In place of calculations or measurements, all entries below give a machine-learned model's estimate of what the named method would yield. Some random noise has been added.

For the binding energy (neutral pair relative to its separate neutral parts, positive if bound) for the Mo-on-Be substitution adjacent to Sb at a site normally held by Be in BeO (P63mc), the surrogate HSE06 value is 1.11 eV.
In surrogate HSE06, the complex binding energy (sum of the two neutral formation energies minus that of the neutral pair) associated with a pair of adjacent defects in zinc-blende CdTe comprising Cu occupying one Cd site and a single Ag interstitial is 1.50 eV.
Applied to one Sc atom adsorbed on the sheet and Sb at a site normally held by S side by side in monolayer WS2, surrogate HSE06 gives the defect-pair binding energy (all species neutral, positive for attraction) as about 1.8 eV.
Surrogate HSE06 puts the pair dissociation energy (energy needed to split the neutral pair into isolated neutral defects) for an extra Co atom between lattice sites adjacent to the Li_i defect in cubic BN at 2.3 eV.
The surrogate HSE06 pairwise binding energy for substitutional As on the O site immediately neighbouring an extra Co atom between lattice sites in HfZrO4 (Pc) (remark: all defects neutral) is 3.27 eV.
Next is the P-on-Cu substitution immediately neighbouring S at a site normally held by O in Cu2O (remark: all defects neutral), where surrogate HSE06 puts the pairwise binding energy at about 0.2 eV.
Question: For a single N atom replacing O with one Na atom in an interstitial position as its nearest neighbour in GeO2 (P3121), what is the binding energy (separated minus paired, all defects neutral) in surrogate HSE06? Answer: 3.4 eV.
For an extra C atom between lattice sites as a nearest neighbour of an extra Ru atom between lattice sites in fluorite CaF2, surrogate HSE06 gives the binding energy (energy released when two neutral defects form a neutral pair) as 6.6 eV.
This section concerns the 1NN complex of Sb at a site normally held by S with H on the S sublattice in WS2 (P63/mmc), whose neutral-state binding energy in surrogate HSE06 is 0.38 eV.
